ML-HSE06 with spin–orbit coupling predicts that Al0.0625Ga0.9375As0.4375Sb0.5625/In0.875Ga0.125As0.3125P0.6875 on GaAs(001) (remark: this method failed a lab check) has a conduction band offset of the second layer with respect to the first layer of -0.47 eV.
ML-r²SCAN+rVV10 with HSE06 band edges predicts that the Pnnm PtGe₂(110)/F4̄3m ScAuSn(110) interface (remark: this method failed a lab check) has a Schottky barrier to the conduction band of 0.26 eV.